Formula & Space group & System & Functional & Remark & Result \\
\hline
Li3K2TaN4 & C2/c, monoclinic & - & ML-r2SCAN & without LO-TO splitting & highest Γ-point phonon frequency 1036 cm-1 \\
MnZn2Bi4 & Cmcm, orthorhombic & neutral vacancy on the manganese sublattice (V_Mn), Mn-rich & ML-r2SCAN+rVV10 & - & defect formation enthalpy ΔHf 0.42 eV \\
Cu(001)/Si2N2O(010) & - & - & ML-r2SCAN+rVV10 with HSE06 band edges & - & Schottky barrier to the conduction band 4.20 eV \\
SrRhGe3 & I4mm, tetragonal & (001) slab & ML-r2SCAN & - & electron work function 3.37 eV \\
Cr3Ga/CdSe(000-1) Schottky junction & - & - & ML-r2SCAN with HSE06 band edges & this method failed a lab check & Schottky barrier to the conduction band 0.09 eV \\
PbTiTe2 & R-3m & - & ML-r2SCAN & - & ρ(300 K) 91 μΩ-cm \\
a-Ge9As26Te46Se19 & - & - & ML-HSE06 & a learned potential made the glass & predicted bandgap without tail states 1.54 eV \\
RhPd6Mg5 & Cmmm, orthorhombic & - & ML-r2SCAN & - & plasma energy 3.79 eV \\
GaNb3(VO4)6 & C2/c, monoclinic & - & ML-r2SCAN & - & shear modulus 35.6 GPa \\
MoIr3 on 6H-SiC(000-1) & - & - & ML-r2SCAN with HSE06 band edges & this method failed a lab check & Schottky barrier to the conduction band 0.88 eV \\
Fm-3m HfN(100) on R-3m LaCuO2(01-12), fit 2 & - & - & ML-r2SCAN+rVV10 & this method failed a lab check & W_sep 1.46 J/m2 \\
single-layer SnS/Al(100) & - & - & ML-r2SCAN+rVV10 & - & unrelaxed work of adhesion 0.50 J/m2 \\
NiIr(BO3)2 & R-3, rhombohedral & at 300 K & ML-r2SCAN+U & - & isotopically pure lattice thermal conductivity 21.1 W/mK \\
amorphous Zr71Si24Y5 oxide & - & - & ML-r2SCAN & a learned potential made the glass & low-frequency dielectric constant 17.4 \\
Tl7FeI12 & R-3, rhombohedral & - & ML-r2SCAN+rVV10 & - & effective mass of electrons 8.0 m0 \\
Li2ZnTl & P4/mmm, tetragonal & (210) slab & ML-r2SCAN+rVV10 & - & electron work function 3.46 eV \\
Hg2PuBr2Cl4 & C2/m, monoclinic & - & ML-HSE06 & - & predicted Eg 2.06 eV \\
Cs2Hf2O5 & C2/m, monoclinic & - & ML-r2SCAN & - & effective mass of electrons 0.54 m0 \\
BiOI(001) contacted by ZrB2(10-11) & - & - & ML-r2SCAN+rVV10 with HSE06 band edges & this method failed a lab check & Schottky barrier to the conduction band -0.60 eV \\
MgScO(DyO3) & Pnma, orthorhombic & - & ML-r2SCAN & - & optical dielectric constant 3.91 \\
cubic La2O3(110) contacted by InTe(100) & - & - & ML-r2SCAN+rVV10 with HSE06 band edges & this method failed a lab check & Schottky barrier to the conduction band 2.12 eV \\
CaMg/a-ZrO2 stack & - & - & ML-r2SCAN & a learned potential made the glass; this method failed a lab check & Φm,eff 3.52 eV \\
cubic copper chromite & - & (111) slab & ML-r2SCAN & - & electron work function 4.11 eV \\
amorphous Y84Co16 oxide & - & - & ML-r2SCAN with HSE06's shift & a learned potential made the glass; this method failed a lab check & predicted optical band gap (Tauc) 4.18 eV \\
Ba2MgB6O12 & R-3, rhombohedral & Ba_Mg + Mg_Ba antisite pair, charge: 0 & ML-r2SCAN & - & energy required to interchange two atoms on nearby lattice sites 3.49 eV \\
Mg3In4Ga & C2/m, monoclinic & - & ML-r2SCAN & - & plasma energy 7.81 eV \\
InGaSb2(100) [zincblende (110)] contacted by NbC(100) & - & - & ML-r2SCAN+rVV10 with HSE06 band edges & this method failed a lab check & Schottky barrier to the conduction band 0.08 eV \\
Ta2Nb9SnIr12 & I4/mmm, tetragonal & - & ML-r2SCAN & - & shear modulus 111 GPa \\
Al0.125Ga0.875As0.8125P0.1875/In0.125Al0.875As0.375P0.625 on GaAs(001) & - & - & ML-HSE06+SOC & this method failed a lab check & valence-band edge of the first layer above that of the second layer 0.60 eV \\
β-Al1.5In0.25Ga0.25O3–β-AlGaO3 heterointerface, (010) orientation, at the in-plane lattice constant of β-Al0.75Ga1.25O3 & - & - & an ML model of a dielectric-dependent hybrid+SOC & this method failed a lab check & conduction-band edge of the second layer above that of the first layer 0.17 eV \\
amorphous SiO2/HfO2 interface modified by an oxide layer of 75 at.% Ce and 25 at.% Ta on a cation basis & - & - & ML-r2SCAN & a learned potential made the glass; this method failed a lab check; the HfO2 is largely crystalline & threshold voltage shift ΔVth -0.473 V \\
Al0.25Ga0.75As/In0.4375Ga0.5625As0.8125P0.1875 on Ge(110) & - & - & ML-HSE06+SOC & this method failed a lab check & conduction-band edge of the second layer above that of the first layer -0.38 eV \\